The (110) surface plane of O$_7$Pb$_2$Y$_2$ (No. 227) (from the bulk band edges) was studied in ML-HSE06, where its valence band maximum below the vacuum level equals 6.65 eV. Within ML-HSE06 with spin–orbit coupling, the Si/Ge$_{0.625}$Si$_{0.375}$ interface, (110) orientation, at the in-plane lattice constant of Si$_{0.75}$Ge$_{0.25}$ (remark: this method failed a lab check) is found to have a valence band discontinuity ΔE$_v$ (positive if higher in the first layer) of -0.56 eV. Within ML-r2SCAN+rVV10, Ni6GaGe (P-6m2) is found to have a rigidity modulus of 85 GPa. the Ga$_{0.9375}$In$_{0.0625}$As/InP$_{0.1875}$As$_{0.8125}$ interface, (001) orientation, at the in-plane lattice constant of GaAs was studied in ML-HSE06 with spin–orbit coupling (remark: this method failed a lab check), where its conduction band discontinuity ΔE$_c$ (positive if higher in the second layer) equals -0.41 eV. Within ML-r2SCAN, quasi-harmonic to first order, Ga$_3$Li (No. 12) is found to have a r2SCAN-calculated average linear thermal expansivity at T = 300 K of 23.5 ×10⁻⁶ K⁻¹. Within ML-r2SCAN, Br$_2$Ni$_2$Pd (No. 71) is found to have a compression modulus of 30.2 GPa. amorphous Al42As31La27 oxide was studied in ML-r2SCAN (remark: a learned potential made the glass), where its formation energy per atom (ΔE$_f$) equals -2.95 eV/atom. MgNaTe$_2$ (No. 160) was studied in ML-r2SCAN+rVV10, where its predicted E$_g$ equals 0.00 eV. Within ML-r2SCAN, nickel metasilicate (NiSiO$_3$) (No. 162) is found to have a ΔH$_f$ of -2.22 eV/atom. Within ML-r2SCAN, the (010) surface plane of FePb$_2$Zr (No. 63) is found to have an E$_{vac}$ − E$_F$ of 4.15 eV. Within ML-r2SCAN+rVV10, a stack of two Sc$_2$Te$_2$O$_7$F$_2$ monolayers (remark: this method failed a lab check) is found to have a separation work of 0.486 J/m^2. Within ML-r2SCAN+rVV10, the interface between Fe(110) and spinel-structured MgAl$_2$O$_4$(001) (remark: this method failed a lab check) is found to have a work of interfacial separation per unit area of 1.00 J/m^2. Within ML-r2SCAN+rVV10 with HSE06 band edges, the HoMg(111)/InSe(0001) [P$\bar{6}$m2] contact (remark: this method failed a lab check; 4f levels left out) is found to have an n-type SBH of 0.79 eV. Fm-3m DyH2(111) on P3121 Te(10-10) was studied in ML-r2SCAN+rVV10 (remark: this method failed a lab check), where its interface separation energy equals 1.57 J/m^2. Si2V3Zn3 (Immm) was studied in ML-r2SCAN, where its unscreened plasma frequency equals 2.47 eV. P on Si's site in Si (Cmcm) was studied in ML-HSE06 (remark: further charges may be stable), where its ε(+1/0) − E$_v$ equals 1.00 eV. amorphous Hf41Si36Al23 oxide was studied in ML-r2SCAN+rVV10 (remark: a learned potential made the glass), where its Young's modulus equals 108 GPa. K4Cu2Te2P4S11 (I-42m) (at 300 K) was studied in ML-r2SCAN+rVV10, where its κ$_{lat}$ without phonon-isotope scattering equals 0.40 W/mK. Within ML-HSE06, O$_4$RaW (No. 88) is found to have a predicted E$_g$ of 6.44 eV. Within ML-r2SCAN+rVV10, a neutral H vacancy in C2H6ClAuN7 (P21/c) (H-rich) is found to have a defect formation energy of 1.61 eV. Within ML-r2SCAN with hybrid band edges, a-Hf$_{0.7}$Ta$_{0.3}$O$_{2.15}$ on a Si substrate (remark: a learned potential made the glass; this method failed a lab check) is found to have a conduction band discontinuity ΔE$_c$ (positive if higher in the insulator) of 1.12 eV. As$_{17}$Be$_2$Ga$_7$Sn$_2$Y$_6$ (No. 29) was studied in ML-r2SCAN, where its high-frequency dielectric constant equals 13.5. Within ML-r2SCAN with hybrid band edges, amorphous Si0.9Ca0.1O1.9 on 4H-SiC (remark: a learned potential made the glass; this method failed a lab check) is found to have a conduction band discontinuity ΔE$_c$ (positive if higher in the insulator) of 2.85 eV. glassy hafnium yttrium calcium scandium oxide (Y/(Hf+Y+Ca+Sc) = 0.24, Ca/(Hf+Y+Ca+Sc) = 0.22, Sc/(Hf+Y+Ca+Sc) = 0.13) was studied in ML-r2SCAN+rVV10 (remark: a learned potential made the glass), where its density equals 6.41 g/cc.